Estimated by a model fitted to DFT

A complex of Si-site B and Si-site Li in 4H-SiC was studied in estimated HSE06 (remark: shallow levels aren't counted), where its (0/-) level relative to the valence band maximum equals 0.74 eV.

A complex of Hf-site Lu and Hf-site Ti in HfO₂ in Pca2₁, orthorhombic was studied in surrogate HSE06 (remark: shallow levels aren't counted), where its (+/0) level relative to the valence band maximum equals 0.56 eV.